Rough figures, taken from calculations and perturbed at random.

When interfacial Cl_i in Si0.5Ge0.5/Si(001) (1.69×10¹⁴ cm⁻²) (remark: the alloy is an ordered stand-in) is treated with approximate HSE06, the segregation energy from bulk Si is -0.2 eV.
With the approximate r2SCAN functional, the E_seg (relative to bulk Si0.5Ge0.5) for tin replacing germanium or silicon at the interface of Si0.5Ge0.5 grown on (001)-oriented germanium (1.55×10¹⁴ cm⁻²) (remark: the alloy is an ordered stand-in) works out to 0.0 eV.
The table lists the approximate r2SCAN E_seg (relative to bulk GaAs) for substitutional S on the As site at the Al0.5Ga0.5As/GaAs(001) interface (1.56×10¹⁴ cm⁻²) as -0.18 eV.
System: P in place of Ge or Si at the interface of Ge on Si(111) (1.95×10¹⁴ per cm²); functional: approximate HSE06; segregation energy from bulk Si: 0.0 eV.
The table lists the approximate HSE06 E_seg (relative to bulk Si0.5Ge0.5) for interfacial Li_i in Si0.5Ge0.5/Si(110) (1.19×10¹⁴ cm⁻²) (remark: the alloy is an ordered stand-in) as 0.00 eV.
The approximate r2SCAN prediction for the E_seg (relative to bulk InP) of interfacial Sc occupying Ga or In lattice sites in the In0.5Ga0.5As/InP(001) heterostructure (1.43×10¹⁴ cm⁻²) is 0.0 eV.
Question: For interfacial Ge occupying Al or Ga lattice sites in the AlAs/GaAs(001) heterostructure (0.78×10¹⁴ cm⁻²), what is the E_seg (relative to bulk GaAs) in approximate r2SCAN? Answer: 0.1 eV.
For the segregation energy from bulk Si for As_Ge or As_Si at the Si0.75Ge0.25/Si(110) interface (1.19×10¹⁴ cm⁻²) (remark: the alloy is an ordered stand-in), the approximate r2SCAN value is about 0.03 eV.
The segregation energy from bulk Si obtained with approximate HSE06 for a substitutional Sb impurity (Ge or Si site) at the Ge-on-Si(110) interface (1.59×10¹⁴ cm⁻²) is 0.01 eV.
For Sn in place of Al or Ga at the interface of Al0.5Ga0.5As on GaAs(001) (1.56×10¹⁴ per cm²), the approximate HSE06 E_seg (relative to bulk GaAs) is -0.1 eV.
Density functional theory with approximate r2SCAN puts the segregation energy from bulk Ge for substitutional B on the Ge site at the GaAs/Ge(001) interface (1.55×10¹⁴ cm⁻²) at -0.1 eV.
The E_seg (relative to bulk Si0.75Ge0.25) obtained with approximate r2SCAN for As_Ge or As_Si at the Si0.75Ge0.25/Si(001) interface (0.84×10¹⁴ cm⁻²) (remark: the alloy is an ordered stand-in) is about 0.04 eV.
The approximate HSE06 data give the E_seg (relative to bulk In0.5Ga0.5As) for substitutional N on the As site at the In0.5Al0.5As/In0.5Ga0.5As(001) interface (1.44×10¹⁴ cm⁻²) as -0.61 eV.
As for interfacial Ge occupying Ga or In lattice sites in the In0.5Ga0.5As/InP(001) heterostructure (1.43×10¹⁴ cm⁻²), the E_seg (relative to bulk In0.5Ga0.5As) with approximate r2SCAN comes out at about 0.1 eV.
Our approximate r2SCAN estimate of the E_seg (relative to bulk GaAs) for substitutional Sb on the As site at the AlAs/GaAs(001) interface (1.56×10¹⁴ cm⁻²) is -0.03 eV.
